Surrogate-model predictions

P4/mmm MnGa(001) covered by Pnma PdSi(011); surrogate r2SCAN+rVV10; work of separation W$_{sep}$ 3.08 J/m^2
Pm-3m YAg(100) on Pnma TiSi(110); surrogate r2SCAN+rVV10; work of separation W$_{sep}$ 2.83 J/m^2
P6/mmm ThNi$_2$(10$\bar{1}$1) covered by P6$_3$/mmc Er(0001); surrogate r2SCAN+rVV10; work of separation W$_{sep}$ 2.95 J/m^2
Fm-3m Cu(111) on P2/c ScTaO4(110); surrogate r2SCAN+rVV10 (remark: this method failed a lab check: work of separation); work of separation W$_{sep}$ 0.79 J/m^2
P6/mmm YB$_2$(10$\bar{1}$0) covered by C2/m CuAl(10$\bar{1}$); surrogate r2SCAN+rVV10; work of separation W$_{sep}$ 3.85 J/m^2
Im$\bar{3}$m Mo(111) covered by Pm$\bar{3}$m NbRh$_3$(110); surrogate r2SCAN+rVV10; work of separation W$_{sep}$ 5.43 J/m^2
P$\bar{4}$m2 CdZnTe$_2$(100) [zincblende (110)] covered by Pm$\bar{3}$m NdZn(110); surrogate r2SCAN+rVV10 (remark: this method failed a lab check: work of separation); work of separation W$_{sep}$ 1.43 J/m^2
Im$\bar{3}$m Nb(111) covered by R$\bar{3}$m Bi(0001); surrogate r2SCAN+rVV10; work of separation W$_{sep}$ 2.22 J/m^2